# Machine-learning estimates for known or invented materials

In4Ca(NH2)6 (R-3) by ML-DFT (r2SCAN) -> wavenumber of the highest-lying longitudinal polar phonon 3465 cm-1